## SrCa3B24Ru6Rh2 in Immm
ML-DFT-r2SCAN results
heat of formation: -0.44 eV/atom

## KMgScTe3 in P21/m, monoclinic
ML-r²SCAN+rVV10 results
heat of formation: -1.30 eV/atom

## Li2HVO4 in P3112
ML-DFT-r2SCAN results
heat of formation: -2.22 eV/atom

## BiCo4OSn in Cmcm, orthorhombic
ML-DFT-r2SCAN results
heat of formation: -0.08 eV/atom

## Ho2Rh12Sb7 in P-3, trigonal
ML-DFT-r2SCAN results
heat of formation: -0.62 eV/atom

## WNi3 in Cmcm
ML-DFT-r2SCAN results
heat of formation: -0.03 eV/atom

## Mg7In3 in C2/m
ML-DFT-r2SCAN results
heat of formation: -0.09 eV/atom

## AlCu6Zn2 in Cmmm, orthorhombic
ML-DFT-r2SCAN results
heat of formation: -0.09 eV/atom

## As3Ge16Hg2Se13 in P4/mbm, tetragonal
ML-r²SCAN+rVV10 results
heat of formation: -0.11 eV/atom

## C4Ca6Cu2O12Pb in R3m, rhombohedral
ML-DFT-r2SCAN results
heat of formation: -2.18 eV/atom

## CsNb3O10Sr2 in Cm, monoclinic
ML-DFT-r2SCAN results
heat of formation: -3.05 eV/atom

## Mo2PSi in P-6m2, hexagonal
ML-DFT-r2SCAN results
heat of formation: -0.48 eV/atom